Estimated by a model fitted to DFT

At the estimated HSE06 level, a single Ni interstitial immediately neighbouring Zr substituting for Hf in polar orthorhombic HfO2 (remark: shallow levels aren't counted) shows an energy of the 0/-1 transition above the valence band top of 5.22 eV.